Surrogate-model predictions

Compound; Functional; Work of separation per unit area [J/m2]
Cmme Pb2OClF(010) on P-4m2 InGaAs2(001) [zincblende (100)]; ML-r²SCAN+rVV10; 0.48